ML estimates for materials that may not exist:

crystal & space group & case & theory & remark & result \\
\hline
Hf3TiO8 & I-42m, No. 121 & N_{O}, Δμ at the growth limit of lowest defect ΔHf & ML-r2SCAN with HSE06 band edges & further charges may be stable & formation energy with Fermi level in mid gap 1.59 eV \\
H8C2N2O & P-1, No. 2 & H_{i}, Δμ at the growth limit of lowest defect ΔHf & ML-r2SCAN with HSE06 band edges & further charges may be stable & formation energy with Fermi level in mid gap 1.45 eV \\
Ba2P2TeO9 & P-1 & interstitial K, in the growth that favours it most & ML-r2SCAN with HSE06 band edges & further charges may be stable & formation energy with Fermi level in mid gap 2.24 eV \\
Li3Cd2Si2As3 & C2/m & Se on As's site, in the growth that favours it most & ML-r2SCAN with HSE06 band edges & further charges may be stable & formation energy with Fermi level in mid gap 1.16 eV \\
NbTeSeI2 & P1 & interstitial P & an ML model of the study of a defect (r2SCAN+rVV10, against HSE06's band edges) & further charges may be stable & defect's formation energy in mid-gap, under the growth that favours it 2.03 eV \\
Th3Sb3As & R3c, No. 161 & O_{Sb}, Δμ at the growth limit of lowest defect ΔHf & ML-r2SCAN+rVV10 with HSE06 band edges & further charges may be stable & formation energy with Fermi level in mid gap 1.85 eV \\
CdZnSi2P4 & I-4, No. 82 & Cu_{i} & an ML model of the study of a defect (r2SCAN, against HSE06's band edges) & further charges may be stable & defect's formation energy in mid-gap, under the growth that favours it 1.30 eV \\
MgCdSe2 & P3m1, No. 156 & Al_{Mg}, Δμ at the growth limit of lowest defect ΔHf & ML-r2SCAN+rVV10 with HSE06 band edges & further charges may be stable & formation energy with Fermi level in mid gap -0.44 eV \\
zirconia & P21/c, No. 14 & Co_{Zr}, Δμ at the growth limit of lowest defect ΔHf & ML-r2SCAN with HSE06 band edges & further charges may be stable & formation energy with Fermi level in mid gap 1.37 eV \\
Mg7Be15In2Te24 & P1, No. 1 & F_{Te}, Δμ at the growth limit of lowest defect ΔHf & ML-r2SCAN with HSE06 band edges & further charges may be stable & formation energy with Fermi level in mid gap 1.85 eV \\
silver zinc tin sulfide & I-4, No. 82 & Sr_{Ag}, Δμ at the growth limit of lowest defect ΔHf & ML-r2SCAN with HSE06 band edges & further charges may be stable & formation energy with Fermi level in mid gap 0.97 eV \\
zinc orthostannate & Imma, No. 74 & N_{Sn}, Δμ at the growth limit of lowest defect ΔHf & ML-r2SCAN with HSE06 band edges & further charges may be stable & formation energy with Fermi level in mid gap 5.52 eV \\